crystal	symmetry	case	functional	remark	result
Ge14H18Ag2Br4B2	P21/c	-	ML-r2SCAN+rVV10	-	mh 1.22 m_e
CaFeIr4SiO3(PO4)3(OH)5	C2/m, No. 12	-	ML-r2SCAN+U	-	electron effective mass 7.3 m_e
NaLiMnFeO4	Pnna, No. 52	-	ML-r2SCAN+U and HSE06	-	ε∞ 4.16
GeSb2Te4(0001)/PdS(001) heterointerface	-	-	ML-r2SCAN+rVV10 with HSE06 band edges	-	valence band offset Ev(GeSb2Te4) − Ev(PdS) 0.72 eV
Hf3In–a-HfO2 interface	-	-	ML-r²SCAN	a learned potential made the glass	unrelaxed work of adhesion 2.98 J/m^2
Sc2N	P-3m1, No. 164	neutral nitrogen-site vacancy, N-rich regime	ML-r²SCAN	-	formation energy 4.81 eV
SrHf3N4	Pm-3m	(110) surface	ML-r²SCAN	-	work function 1.94 eV
K4La5Ga3Cu6Te20	I-42m	Cu migration by the interstitial mechanism, charge: 1, path: the easiest	ML-r2SCAN+rVV10 on a learned potential's paths	-	activation energy for migration 0.37 eV
Sc6GeTe5	C2/m, No. 12	-	ML-r²SCAN	-	electrical resistivity at 300 K 42.3 μΩ cm
monolayer MoTe2 on Rh(100)	-	-	ML-r2SCAN+rVV10	-	rigid work of separation 1.78 J/m^2
BaAlC	R-3m	-	ML-PBEsol with spin–orbit coupling	-	electrical resistivity at 300 K 56 μΩ cm
Ba2Sr3Ti6Cu6H4O22	P-1, No. 2	-	ML-HSE06	without LO-TO splitting	highest Γ-point phonon frequency 2789 1/cm
RbBe2HgF8	P-1, No. 2	-	ML-r2SCAN+U	-	mh 12.5 m_e
AlN(0001) covered by PdIn	-	-	ML-r²SCAN	-	interfacial energy per unit area (γ_int) 2.08 J/m^2
AlCu4Zn5	Pmmm, No. 47	-	ML-r²SCAN	-	intraband plasma frequency 7.79 eV
TeB2C2(0001) slab	R-3m, No. 166	-	ML-r2SCAN+D4	-	work function 4.21 eV